Q: What does ML-r²SCAN+rVV10 shifted to the HSE06 gap give for CdSnSBr2 (space group R3)?
A: The direct contribution to the absorption coefficient at 589 nm is 0.0 per μm.

Task: estimate the ML-r²SCAN shifted to the HSE06 gap result for Al3Se3IBr2O9 (space group F222).
Answer: direct contribution to the absorption coefficient at 589 nm 0.0 per μm